## amorphous Sn46Sc26Al19Se9 oxide
ML-r2SCAN+rVV10 results
remark: a learned potential made the glass
formation energy: -2.47 eV/atom

## a-HfO2 with a Mg3Lu metal gate
ML-r²SCAN results
remark: a learned potential made the glass
unrelaxed work of separation: 2.37 J/m²

## Ba3CuNb2O9 in C2
ML-r²SCAN results
bulk modulus: 129 GPa

## Ba(110) on YF3(001) (β-YF3 structure)
ML-r2SCAN+rVV10 results
remark: this method failed a lab check
work of separation: 0.82 J/m²

## Sr6Ca2Mn5Ru3O24 in P2, #3
ML-HSE06 results
estimated band gap: 0.25 eV

## Tb(SO3)Cl in P-1
ML-r²SCAN results
bulk modulus: 37.2 GPa

## Fm-3m CaS(100) on Fddd InOF(101)
ML-r2SCAN+rVV10 with HSE06 band edges results
valence offset (film less substrate): 2.21 eV

## ordered Al0.5In0.5O2 in Cc, #9
ML-r²SCAN results
hole mass: 2.92 m_e